ML estimates for known or invented materials (not simulated directly):

Task: estimate the ML model of the study of adsorption in HSE06+D4 (starting from r2SCAN's structures) result for a (110)-oriented surface of Ce (Cmcm, orthorhombic).
Answer: O adsorption energy (HSE06+D4) -2.84 eV

Q: What does ML-HSE06+SOC give for the junction between Al₀.₃₇₅Ga₀.₆₂₅As₀.₇₅P₀.₂₅ and AlAsSb (Sb fraction 0.0625), strained to AlP (110) (remark: this method failed a lab check)?
A: The conduction band offset ΔEc (positive if lower in Al₀.₃₇₅Ga₀.₆₂₅As₀.₇₅P₀.₂₅) is -0.41 eV.

Q: What does ML-HSE06+SOC give for the junction between In₀.₂₅Ga₀.₇₅As₀.₁₂₅P₀.₈₇₅ and GaAsP (P fraction 0.3125), strained to In₀.₂₅Al₀.₇₅As (001) (remark: this method failed a lab check)?
A: The valence band offset ΔEv (positive if lower in GaAs₀.₆₈₇₅P₀.₃₁₂₅) is -0.24 eV.

Q: What does ML-HSE06 give for MgSnN2 (P3m1)?
A: The E_f is -0.29 eV/atom.